Crystal, Space group, Case, Method, Result
Li2Cr2O7, C2/m, C on O's site, "ML-r2SCAN+rVV10, against HSE06's band edges", energy separation between the deepest defect level and the nearest band edge 1.4 eV
I4/mmm NbGa3(101) on P63/mmc V2GaC(0001), -, -, ML-r2SCAN+rVV10, work function of the film minus that of the substrate -0.3 eV